## In5O7(0 1 0) slab (space group C2/m, no. 12)
ML-DFT (r2SCAN) results
work function: 4.2 eV

## Fe2Na8SiH20 (space group Fm-3m, no. 225)
ML-DFT (r2SCAN) results
hole effective mass mh*: 21 mₑ

## CuZn(110) on ScPO4(100) (zircon structure)
ML-r2SCAN+rVV10 results
remark: this method failed a lab check
W_sep: 0.6 J/m2

## SrSi7N10 (space group P1, no. 1)
ML-DFT (r2SCAN) results
modulus of elasticity in shear: 99 GPa

## MoLa3S2O12 (space group I41/a, no. 88), O_i diffusion, path: the easiest
ML-r2SCAN on a learned potential's paths results
migration energy barrier: 0.7 eV

## Ag2AlNb3Zr6 (space group R3m, no. 160)
ML-DFT (r2SCAN) results
estimated band gap: 0.0 eV

## BaRb2F4(2 2 1) slab (space group Pbam, no. 55)
ML-r2SCAN+rVV10 results
E_surf: 0.4 J/m2

## K2Se2O7 (space group P-1), (012) surface
ML-DFT (r2SCAN) results
E_surf: 0.2 J/m2

## Al7Mg2LaO14 (space group P21/c, no. 14)
ML-DFT (r2SCAN) results
high-frequency relative permittivity: 3.1

## Ga2CuV(1 0 1) slab (space group P4/mmm, no. 123)
ML-DFT (r2SCAN) results
E_surf: 1.7 J/m2

## ZrBi/a-HfO2 gate stack
ML-DFT (r2SCAN) results
remark: a learned potential made the glass; this method failed a lab check
effective work function: 3.6 eV

## CdAuCa (space group Pnma, no. 62)
ML-DFT (r2SCAN) results
heat of formation: -0.7 eV/atom